Approximate values from a learned model (not first-principles results):

Formula & Symmetry & Case & Method & Remark & Result \\
\hline
amorphous Hf$_{0.57}$Al$_{0.25}$Zr$_{0.18}$O$_{1.88}$ & - & - & ML-r2SCAN with HSE06's shift & a learned potential made the glass; this method failed a lab check & predicted Tauc gap 5.42 eV \\
CaB2C2 & Pnnm & (100) surface & ML-r²SCAN & - & ionization potential 1.82 eV \\
amorphous germanium bismuth oxynitride (Bi/(Ge+Bi) = 0.3, N/(N+O) = 0.5) & - & - & ML-r2SCAN+rVV10 & a learned potential made the glass & formation energy -0.92 eV/atom \\
germanium(100)/δ-NbN(100) & - & - & ML-r2SCAN+rVV10 & this method failed a lab check & work of separation 1.53 J/m² \\
RuYBe$_{2}$ & Fm$\bar{3}$m & - & ML-r²SCAN & - & bulk modulus 115 GPa \\
Ga$_{4}$SnO$_{7}$ & Pmn2$_{1}$ & indium atom occupying a tin lattice site (In$_{\mathrm{Sn}}$) & ML-r2SCAN with HSE06 band edges & further charges may be stable & transition level above valence band (0/-1) 2.17 eV \\
YMgCu$_{10}$ & R3m & (11$\bar{2}$0) surface & ML-GGA-PBEsol & - & work function 4.19 eV \\
amorphous Al$_{0.42}$Si$_{0.29}$B$_{0.29}$O$_{1.65}$ & - & - & ML-r2SCAN+rVV10 & a learned potential made the glass & density 2.40 g/cm³ \\
SiS2 & P-3m1 & Bi on Si's site & an ML model of the study of a defect (r2SCAN+rVV10, against HSE06's band edges, with one trapped carrier's self-interaction removed) & further charges may be stable & defect's formation energy in mid-gap, under the growth that favours it 1.46 eV \\
Ni$_{6}$ZnAl$_{3}$ & P2$_{1}$/m & - & ML-r²SCAN & - & plasma frequency 4.14 eV \\
SnTe$_{4}$As$_{2}$Pb & R3m & - & ML-r2SCAN+rVV10 & - & shear modulus 17.7 GPa \\
amorphous Si84Sc16 oxynitride with 6% N & - & - & ML-HSE06 & a learned potential made the glass & predicted gap with tail states 5.08 eV \\
amorphous Ta$_{0.45}$Ni$_{0.23}$B$_{0.32}$ & - & - & ML-r²SCAN & a learned potential made the glass & formation energy -0.29 eV/atom \\
amorphous Si–Ta–O (31.8 at.% Si, 1.3 at.% Ta and 66.9 at.% O) & - & - & ML-r²SCAN & a learned potential made the glass & predicted gap with tail states 4.99 eV \\
Cs$_{4}$Ta$_{3}$CrSeS$_{9}$ & Pmm2 & - & ML-HSE06 & - & electronic permittivity 5.51 \\
amorphous Ge$_{0.19}$As$_{0.11}$Sb$_{0.08}$Te$_{0.62}$ & - & - & ML-r2SCAN+rVV10 & a learned potential made the glass & density 5.47 g/cm³ \\
Mg$_{2}$CaS$_{3}$ & P$\bar{3}$m1 & - & ML-r2SCAN+rVV10 & - & formation energy -1.95 eV per atom \\
Hf2NbGe2 & P4/mbm & - & ML-r2SCAN+rVV10 & - & predicted band gap 0.00 eV \\
LiGdAs2S6 & P-1 & - & ML-HSE06 & - & predicted band gap 2.70 eV \\
KIn$_{5}$S$_{8}$ & Cm & - & ML-HSE06 with spin-orbit coupling where it matters, averaged at 300 K, over all directions & - & mean hole mass in HSE06 1.26 mₑ \\
largely disordered Cd$_{3}$Al/zirconia & - & - & ML-r²SCAN & a learned potential made the glass; this method failed a lab check & effective work function 3.70 eV \\
amorphous Co$_{0.76}$Ta$_{0.13}$Mo$_{0.11}$ & - & - & ML-r²SCAN & a learned potential made the glass & formation energy 0.13 eV/atom \\
Sr$_{5}$Si$_{2}$In$_{7}$ & P$\bar{1}$ & - & ML-r²SCAN & - & bulk modulus 38.4 GPa \\
K$_{3}$Y(BO$_{3}$)$_{2}$ & Pnnm & - & ML-r²SCAN & - & bulk modulus 61 GPa \\